Surrogate-model predictions

Crystal; Functional; Remark; Result
Fm-3m Ir(110) on Fm-3m Ni(111); ML-predicted r2SCAN+rVV10; -; interface separation energy 4.67 J/m²
Ni2Ge(001) on an YOF(01-12) substrate; ML-predicted r2SCAN+rVV10; this method failed a lab check: work of separation; interface separation energy 1.15 J/m²
Im-3m Ta(100) on F-43m ScPdSb(100); ML-predicted r2SCAN+rVV10; this method failed a lab check: work of separation; interface separation energy 2.69 J/m²
Ti3Se4(10-10) on a Nb3Si2(100) substrate; ML-predicted r2SCAN+rVV10; -; interface separation energy 2.57 J/m²
Fe2B(211) on a TlBr(110) substrate; ML-predicted r2SCAN+rVV10; this method failed a lab check: work of separation; interface separation energy 0.78 J/m²
V2AlC(0001) on a TiAl3(101) substrate; ML-predicted r2SCAN+rVV10; -; interface separation energy 4.21 J/m²
CdTe(100) on a LaSF(001) substrate; ML-predicted r2SCAN+rVV10; -; interface separation energy 0.34 J/m²
Ti3AlC2(0001) on a TaIr3(111) substrate; ML-predicted r2SCAN+rVV10; -; interface separation energy 5.27 J/m²
Mo2B(101) on a VRh3(100) substrate; ML-predicted r2SCAN+rVV10; -; interface separation energy 5.31 J/m²
Co2Si(001) on a W5Si3(110) substrate; ML-predicted r2SCAN+rVV10; -; interface separation energy 4.38 J/m²
CoF2(101) on a BaSiO3(001) substrate; ML-predicted r2SCAN+rVV10; -; interface separation energy 1.08 J/m²
Ag2O(100) on a trigonal La2O3(0001) substrate; ML-predicted r2SCAN+rVV10; -; interface separation energy 1.02 J/m²
TaSi2(0001) on a tetragonal MoO2(100) substrate; ML-predicted r2SCAN+rVV10; -; interface separation energy 2.05 J/m²
NbAs(001) on a TaAs(101) substrate; ML-predicted r2SCAN+rVV10; -; interface separation energy 3.78 J/m²
Fm-3m TiC(100) on Cmcm TaB(001); ML-predicted r2SCAN+rVV10; -; interface separation energy 3.75 J/m²
F-43m InP(100) on Fm-3m AgBr(100); ML-predicted r2SCAN+rVV10; -; interface separation energy 0.97 J/m²
TiC(100) on a TbAs(100) substrate; ML-predicted r2SCAN+rVV10; -; interface separation energy 1.18 J/m²
Zr(0001) on a NiS(10-11) substrate; ML-predicted r2SCAN+rVV10; -; interface separation energy 4.28 J/m²
TaIr3(110) on a MoN(10-10) substrate; ML-predicted r2SCAN+rVV10; -; interface separation energy 4.75 J/m²
Pnma Ru2Si(100) on P-3m1 SrMg2Sb2(0001); ML-predicted r2SCAN+rVV10; this method failed a lab check: work of separation; interface separation energy 2.36 J/m²
tetragonal YSi2(101) on an YI3(0001) substrate; ML-predicted r2SCAN+rVV10; this method failed a lab check: work of separation; interface separation energy 0.47 J/m²
AgMg(110) bonded to zircon-structured ZrSiO4(100); ML-predicted r2SCAN+rVV10; this method failed a lab check: a work of adhesion's change between two substrates; work of interfacial separation per unit area 0.86 J/m²
TaSb2(001) on a CaGeN2(110) substrate; ML-predicted r2SCAN+rVV10; this method failed a lab check: work of separation; interface separation energy 2.4 J/m²
La(001) bonded to orthorhombic perovskite-structured LaInO3(010); ML-predicted r2SCAN+rVV10; this method failed a lab check: a work of adhesion's change between two substrates; work of interfacial separation per unit area 3.94 J/m²